Neural-network predictions for materials that may not exist.

1. amorphous In83Zn10Sn7 oxide: ML-r²SCAN+rVV10 (remark: a learned potential made the glass) dens. 6.80 g/cm3
2. amorphous Mo75Ni15Co10: ML-r2SCAN meta-GGA (remark: a learned potential made the glass) dens. 9.84 g/cm3
3. iron-yttrium glass (87 at.% Fe and 13 at.% Y): ML-r2SCAN meta-GGA (remark: a learned potential made the glass) dens. 6.94 g/cm3
4. amorphous Al23.7Si15.8O47.2N13.3: ML-r²SCAN+rVV10 (remark: a learned potential made the glass) dens. 2.91 g/cm3
5. amorphous Si23.9Lu11.3O64.8: ML-r²SCAN+rVV10 (remark: a learned potential made the glass) dens. 4.37 g/cm3
6. amorphous In17.7W7.8Sn6.1Al2.4O65.9: ML-r²SCAN+rVV10 (remark: a learned potential made the glass) dens. 6.66 g/cm3
7. cobalt-tungsten-boron glass (65 at.% Co, 12 at.% W and 23 at.% B): ML-r2SCAN meta-GGA (remark: a learned potential made the glass) dens. 10.32 g/cm3
8. amorphous Hf20.5La12.6Y2.9O64.1: ML-r²SCAN+rVV10 (remark: a learned potential made the glass) dens. 7.88 g/cm3
9. amorphous arsenic-tellurium-selenium (9 at.% As, 72 at.% Te and 19 at.% Se): ML-r²SCAN+rVV10 (remark: a learned potential made the glass) dens. 5.45 g/cm3
10. amorphous Ni72Co8P9Si11: ML-r2SCAN meta-GGA (remark: a learned potential made the glass) dens. 8.12 g/cm3
11. amorphous silver-germanium-antimony-tellurium (59 at.% Ag, 14 at.% Ge, 19 at.% Sb and 8 at.% Te): ML-r²SCAN+rVV10 (remark: a learned potential made the glass) dens. 8.17 g/cm3
12. amorphous Bi17.1Ta16.4O66.6: ML-r²SCAN+rVV10 (remark: a learned potential made the glass) dens. 8.34 g/cm3
13. amorphous B22.2Ge14.8O63: ML-r²SCAN+rVV10 (remark: a learned potential made the glass) dens. 2.68 g/cm3
14. amorphous Al15.8Hf11.9Zr8.3O64: ML-r²SCAN+rVV10 (remark: a learned potential made the glass) dens. 6.16 g/cm3
15. amorphous tin-tellurium-selenium (22 at.% Sn, 13 at.% Te and 65 at.% Se): ML-r²SCAN+rVV10 (remark: a learned potential made the glass) dens. 4.89 g/cm3
16. amorphous silicon-arsenic-selenium (17 at.% Si, 51 at.% As and 32 at.% Se): ML-r²SCAN+rVV10 (remark: a learned potential made the glass) dens. 4.02 g/cm3
17. amorphous arsenic-selenium (7 at.% As and 93 at.% Se): ML-r²SCAN+rVV10 (remark: a learned potential made the glass) dens. 4.21 g/cm3
18. amorphous Si13Zr11.3La5.1Ti4.8O65.8: ML-r²SCAN+rVV10 (remark: a learned potential made the glass) dens. 4.24 g/cm3
19. amorphous silicon-selenium-sulfur (8 at.% Si, 7 at.% Se and 85 at.% S): ML-r²SCAN+rVV10 (remark: a learned potential made the glass) dens. 2.13 g/cm3
20. amorphous Ni45Si40Al15 oxide: ML-r²SCAN+rVV10 (remark: a learned potential made the glass) dens. 3.40 g/cm3
21. amorphous Mg23Zr18O59: ML-r²SCAN+rVV10 (remark: a learned potential made the glass) dens. 4.36 g/cm3
22. amorphous Al28.5K8.1P3.8Na2.1O57.4: ML-r²SCAN+rVV10 (remark: a learned potential made the glass) dens. 2.59 g/cm3
23. amorphous germanium-antimony-tellurium-selenium (39 at.% Ge, 2 at.% Sb, 14 at.% Te and 45 at.% Se): ML-r²SCAN+rVV10 (remark: a learned potential made the glass) dens. 4.76 g/cm3
24. amorphous B16W9.9In8.2O65.9: ML-r²SCAN+rVV10 (remark: a learned potential made the glass) dens. 4.69 g/cm3
25. amorphous Co50Ta37In13 oxynitride with 50% N: ML-r²SCAN+rVV10 (remark: a learned potential made the glass) dens. 7.62 g/cm3
26. calcium-zirconium-niobium glass (45 at.% Ca, 29 at.% Zr and 26 at.% Nb): ML-r2SCAN meta-GGA (remark: a learned potential made the glass) dens. 3.64 g/cm3
27. amorphous germanium-tellurium-sulfur (38 at.% Ge, 42 at.% Te and 20 at.% S): ML-r²SCAN+rVV10 (remark: a learned potential made the glass) dens. 4.75 g/cm3
28. amorphous germanium-tellurium-selenium-sulfur (18 at.% Ge, 22 at.% Te, 22 at.% Se and 38 at.% S): ML-r²SCAN+rVV10 (remark: a learned potential made the glass) dens. 3.87 g/cm3
29. amorphous As23Se47Te30: ML-r²SCAN+rVV10 (remark: a learned potential made the glass) dens. 4.88 g/cm3
30. amorphous La20.6Si10.7Y5.3Ca1.5O61.8: ML-r²SCAN+rVV10 (remark: a learned potential made the glass) dens. 5.20 g/cm3
31. amorphous W74Al26 oxide: ML-r²SCAN+rVV10 (remark: a learned potential made the glass) dens. 4.98 g/cm3
32. amorphous Si86Zr10B4 oxide: ML-r²SCAN+rVV10 (remark: a learned potential made the glass) dens. 2.45 g/cm3